Estimates from a network trained on simulations for known or invented materials (not calculations)

ML-r²SCAN gives the (001) surface of orthorhombic La₂Os (Pnma) an E_vac − E_F of 2.5 eV.
ML-HSE06 + SOC predicts that the AlₓGa₁₋ₓAs (x = 0.375)/In₀.₁₂₅Al₀.₆₂₅Ga₀.₂₅As interface (substrate: InP(001)) (remark: this method failed a lab check) has a VBM of Al₀.₃₇₅Ga₀.₆₂₅As relative to In₀.₁₂₅Al₀.₆₂₅Ga₀.₂₅As of 0.2 eV.
an ML model of the study of adsorption in HSE06 (starting from r²SCAN's structures) predicts that the (0001) surface of Mn3Ni2Zn (P-3m1) has a HSE06 adsorption energy of COOH of -1.3 eV.
an ML model of a dielectric-dependent hybrid + SOC gives Ba0.5Pb0.5Zr0.5Ge0.5O3/K0.5Na0.5NbO3 on SrTiO3(001) (remark: this method failed a lab check) a CBM of K₀.₅Na₀.₅NbO₃ relative to Ba₀.₅Pb₀.₅Zr₀.₅Ge₀.₅O₃ of -1.9 eV.